ML estimates for materials that may not exist.

BaTi4PdO11 (space group P1), neutral Ti vacancy, Ti-rich by ML-DFT-r2SCAN -> defect formation enthalpy ΔHf 12.47 eV
MoW on amorphous Al2O3 by ML-DFT-r2SCAN (remark: a learned potential made the glass) -> work of separation with slabs frozen at the interface geometry 2.34 J/m2
KCu2As (space group I41/amd), (110) slab by ML-r2SCAN+rVV10 -> surface energy 0.50 J/m2
Li(HAsO3)3(AsO3) (space group R3) by ML-r2SCAN+rVV10 -> predicted bandgap 3.53 eV
BiAlIr2S6 (space group P21/m), Al vacancy defect by ML-DFT-HSE06 (remark: further charges may be stable) -> (0/−) charge transition level above the VBM 0.20 eV
Gd5Si3/GaN(10-10) Schottky contact by ML-DFT-r2SCAN -> energy per unit interface area 0.08 J/m2
AgIrVO6 (space group P-31c), O migration by the interstitial mechanism, path: the easiest by ML-r2SCAN on a learned potential's paths -> migration barrier Em 0.77 eV
NiIrGa3 (space group P3m1), (01-12) slab by ML-DFT-PBEsol -> work function 4.72 eV
NiAl(110) on Si-ended Mo3Si(110) (A15 structure) by ML-r2SCAN+rVV10 (remark: this method failed a lab check) -> separation work 3.15 J/m2
β-Al1.5Ga0.5O3/β-Al0.75In0.25GaO3 heterostructure, (010) orientation, at the in-plane lattice constant of β-AlIn0.5Ga0.5O3 by an ML model of a dielectric-dependent hybrid+SOC (remark: this method failed a lab check) -> ΔEv (β-Al1.5Ga0.5O3 relative to β-Al0.75In0.25GaO3) -0.15 eV
Sr5Ti4Nb6S26O2 (space group P-1) by ML-DFT-r2SCAN -> clamped-ion dielectric permittivity ε(∞) 7.79
Ca2Rh (space group I4/mcm), (211) slab by an ML model of the study of adsorption in HSE06+D4 (starting from r2SCAN's structures) -> HSE06-D4 adsorption energy of CO -2.32 eV
NiAl2Sb2O7 (space group R32), O vacancy by ML-r2SCAN with HSE06 band edges (remark: further charges may be stable) -> (+/0) charge transition level above the VBM 1.57 eV
Nb2VFe3 (space group R-3m) by ML-DFT-r2SCAN -> intraband plasma frequency 2.90 eV
Ga–Ge–Te–Se glass (10 at.% Ga, 28 at.% Ge, 11 at.% Te and 51 at.% Se) by ML-DFT-r2SCAN (remark: a learned potential made the glass) -> total dielectric constant (electronic + ionic) 13.7
YTe/Ge(111) Schottky contact by ML-DFT-r2SCAN -> energy per unit interface area 0.01 J/m2
In0.9375Ga0.0625As/In0.9375Al0.0625As0.75P0.25 heterostructure, (001) orientation, at the in-plane lattice constant of InP by ML-HSE06+SOC (remark: this method failed a lab check) -> ΔEv (In0.9375Ga0.0625As relative to In0.9375Al0.0625As0.75P0.25) 0.16 eV
Ir2RhPt4 (space group I4/mmm), (112) slab by ML-DFT-r2SCAN -> work function 5.42 eV
YScTe3 (space group Pnma), Sc on Y's site by ML-DFT-HSE06 (remark: further charges may be stable) -> (0/−) charge transition level above the VBM 1.28 eV
sodium tetrahydroxyborate (space group P212121), (101) slab by ML-DFT-r2SCAN -> ionisation energy 6.01 eV
Ba2MgSb2 (space group Cmc21), at 300 K by ML-r2SCAN+rVV10 -> lattice thermal conductivity κ_pure of isotopically pure material 1.85 W/m-K
Ge–As–Te glass (21 at.% Ge, 30 at.% As and 49 at.% Te) by ML-DFT-r2SCAN (remark: a learned potential made the glass) -> total dielectric constant (electronic + ionic) 21.5
bilayer PdTe by ML-r2SCAN+rVV10 (remark: this method failed a lab check) -> work of adhesion (Wad) 0.761 J/m2
amorphous Al71Sr29 oxide by an ML model of a learned potential -> mass density ρm 3.38 g/cm³
Mg4In4Cu3Te12As (space group I41md) by ML-r2SCAN and r2SCAN+rVV10 -> clamped-ion dielectric permittivity ε(∞) 8.8
Mg7Al6 (space group R-3m), (10-14) surface by ML-DFT-r2SCAN -> work function 3.80 eV
rutile-type TiO2(101)–Sb(0001) interface by ML-r2SCAN+rVV10 with HSE06 band edges -> n-type barrier height 0.53 eV
Ag2HgZn2 (space group I4mm), (110) slab by ML-DFT-r2SCAN -> surface energy 0.70 J/m2
PbWO4(101)–Sb(0001) interface by ML-r2SCAN+rVV10 with HSE06 band edges -> n-type barrier height 2.35 eV
Ba2Ga6O11 (space group Pnnm), H in an interstitial position, in the growth that favours it most by ML-r2SCAN with HSE06 band edges (remark: further charges may be stable) -> formation energy with the Fermi level at midgap 0.31 eV
Y2MoSe3S12 (space group P21/c) by ML-r2SCAN+rVV10 -> shear modulus G 12.6 GPa
Mg2Cu/AlAs(110) Schottky contact by ML-r2SCAN with HSE06 band edges (remark: this method failed a lab check) -> n-type barrier height 0.81 eV